Predictions of a model fitted to DFT

[ML-r2SCAN+rVV10] CuGa3P2Se2 (C2/c): effective hole mass = 0.64 m_0
[ML-r2SCAN+rVV10] Cs3AsTe3 (P21/c): effective hole mass = 3.6 m_0
[ML-r2SCAN+U] Ca2NiWO6 (Fm-3m, No. 225): effective hole mass = 2.15 m_0
[ML-r2SCAN+U] Sr2MnHfO6 (P4/mmm, No. 123): effective hole mass = 1.53 m_0
[an ML model of a calculation of effective masses (r2SCAN on HSE06's structure, without spin-orbit coupling)] Ho3CuGeS7 (Amm2, No. 38): average effective mass of holes = 1.27 m_0
[ML-r2SCAN+rVV10] CsTaI6 (F-43m, No. 216): effective hole mass = 0.97 m_0
[ML-DFT-r2SCAN] LiSr2KO4 (P4/mmm, No. 123): effective hole mass = 2.28 m_0
[ML-r2SCAN+rVV10] Se3Te2 (Cc, No. 9): effective hole mass = 0.62 m_0
[ML-HSE06 with spin-orbit coupling where it matters, averaged at 300 K, over all directions] PbBiO2At (I4mm), carriers: holes: average effective mass of holes with the HSE06 hybrid functional = 0.62 m_0
[ML-r2SCAN+rVV10] N16H13FO3Te (P-1, No. 2): effective hole mass = 10.6 m_0
[ML-DFT-r2SCAN] Ca3CrN4 (Pmn2_1, No. 31): effective hole mass = 2.63 m_0
[ML-r2SCAN+rVV10] NaAg2YCl6 (R3, No. 146): effective hole mass = 3.3 m_0